Estimates, from a fitted model

Columns: ML-estimated Young's modulus E [GPa]; ML-estimated incompressibility [GPa]; ML-estimated room-temperature thermal conductivity [W/(m K)]; ML-estimated Debye temperature [K]
titanium niobium indium nitride (Ti7Nb3In7N3) = 190 145 3.06 350
zirconium platinum antimonide (ZrPtSb) = 120 140 5.0 240
intermetallic Zr3Rh2 = 76 136 7.0 200
intermetallic Nb0.8Co2.2 = 260 219 38.9 450
intermetallic Zn0.96In0.04 = 110 73 65 320
Co3PtC = 230 248 14.3 360
LuZnGeO = 120 104 12.2 290
Ta2NO = 370 304 21.9 380